Estimates, from a fitted model

Cd0.01Hg0.99Te is characterized by a room-temperature ML-estimated room-temperature thermal conductivity of 2.15 W/(m K). The ML-estimated coefficient of thermal conductivity of HfRhSb takes the value 9.4 W/(m K). The room-temperature ML-estimated thermal conductivity of Ge2O7Sc2 comes to 8.4 W/m·K. Using CoGeSb? Its ML-estimated thermal conductivity is 6.1 W/(m K).